# Predictions of a model fitted to DFT for materials that may not exist (not calculations)

LiSr3BiO6 (C2/c); ML-r²SCAN; electronic permittivity by r2SCAN: 3.76
orthorhombic SrIn<sub>2</sub>O<sub>4</sub> (Imma, #74); ML-r²SCAN; electronic permittivity: 4.03
monoclinic In<sub>7</sub>GaV<sub>8</sub>O<sub>28</sub> (C2, #5); ML-r²SCAN; electronic permittivity: 5.36
monoclinic GeI<sub>3</sub> (C2, #5); ML-r²SCANh; electronic permittivity: 4.26
tetragonal Mg<sub>2</sub>Tl<sub>7</sub>Bi<sub>7</sub>P<sub>2</sub>Se<sub>20</sub> (I4/mcm, #140); ML-r²SCAN; electronic permittivity by r2SCAN: 13.0
orthorhombic CO(OH) (Pmn2<sub>1</sub>, #31); ML-HSE; electronic permittivity: 2.57
hexagonal NaCaSb (P-62m, #189); ML-r²SCAN0; electronic permittivity: 7.62
monoclinic Nb<sub>2</sub>Se<sub>3</sub>SO<sub>15</sub> (C2, #5); ML-HSE; electronic permittivity: 3.38